Approximate values: calculated results with some random noise added.

The work of separation obtained with approximate r2SCAN+rVV10 for a tetragonal TaP(101)/cubic La2O3(110) junction (remark: this method failed a lab check: work of separation) is about 1.8 J m-2.
Within approximate r2SCAN+rVV10, the work of separation for Al(001) on LiCl(001) (rock salt structure) (remark: this method failed a lab check: a work of adhesion's change between two substrates) comes to about 0.13 J m-2.
Property: work of separation; system: Ag(001) on a CrB-type TaB(111) substrate; approximate r2SCAN+rVV10 value: 2.61 J m-2.
When a tetragonal Nb3Si2(100)/CaCu5-type ThIr5(10-10) junction is treated with approximate r2SCAN+rVV10, the work of separation is 5.2 J m-2.
